Surrogate-model predictions

SrGeTeO6(0001) covered by ZnTiO3(0001) by estimated r2SCAN+rVV10 -> work of separation per unit area 1.26 J m-2
Sc(0001) on top of NiGe(111) (MnP structure) by estimated r2SCAN+rVV10 (remark: this method has passed no lab check, and failed one on pairs that react) -> interface separation energy 3.48 J m-2
R-3m RbLuS2(0001) on Fmmm Cs2P3(111) by estimated r2SCAN+rVV10 -> work of separation per unit area 0.32 J m-2
Pnma YF3(010) on Fm-3m KCl(100) by estimated r2SCAN+rVV10 -> work of separation per unit area 0.29 J m-2
Ag5SbS4(010) covered by trigonal Si3N4(10-10) by estimated r2SCAN+rVV10 -> work of separation per unit area 1.12 J m-2
Pbcn FeAl3Si2(110) on R-3c GaF3(0001) by estimated r2SCAN+rVV10 (remark: this method failed a lab check: work of separation) -> work of separation per unit area 2.26 J m-2
InGaO3(0001) covered by Na2O(111) by estimated r2SCAN+rVV10 -> work of separation per unit area 0.89 J m-2
Ru(10-10) covered by CuAu3(100) by estimated r2SCAN+rVV10 -> work of separation per unit area 3.89 J m-2
Au(100) covered by HfSiS(001) by estimated r2SCAN+rVV10 -> work of separation per unit area 0.85 J m-2
Co2MnSn(111) covered by ZrSi2(021) by estimated r2SCAN+rVV10 -> work of separation per unit area 4.13 J m-2
YI3(0001) covered by GaP(100) by estimated r2SCAN+rVV10 -> work of separation per unit area 0.24 J m-2
AlAs(110) covered by CoGe2(111) by estimated r2SCAN+rVV10 (remark: this method failed a lab check: work of separation) -> work of separation per unit area 1.21 J m-2